1. BaHgSiS4 [Ama2]: ML-r²SCAN r2SCAN gap without SOC 2.55 eV
2. C17H19BrN2O [P-1]: ML-r²SCAN r2SCAN gap without SOC 3.02 eV
3. orthorhombic RbBeF3 [P2_12_12_1]: ML-r²SCAN r2SCAN gap without SOC 8.04 eV
4. monoclinic K7Zn3At12PdCl3 [P2_1/c]: ML-r²SCAN r2SCAN gap without SOC 1.01 eV